Estimates, from a fitted model

Columns: ML-estimated lattice parameter c [Angstrom]; ML-estimated enthalpy of formation [eV/atom]; ML-estimated Young's modulus [GPa]; ML-estimated volume modulus [GPa]; ML-estimated Debye characteristic temperature [K]
VHf4Ga7 (P-3m1) | 6.4 -0.48 184 119 308
Nb5BO3 (P6_3/mcm) | 6.2 -1.64 315 252 481
AuCl0.99Br0.01O (R-3) | 8.9 -0.18 46.7 47.2 181
AgBaSF (P4/nmm) | 8.9 -2.24 71 56 254
PrFe9N4 (I4/mcm) | 6.8 -0.27 193 164 412
V3P0.15As1.85O9 (P4bm) | 5.8 -2.12 73 40.8 378
F6FeMnRb (P321) | 8.2 -2.83 58 45.4 315
Co1.93Fe1.07Sn2S2 (R-3m) | 13.2 -0.38 152 109 351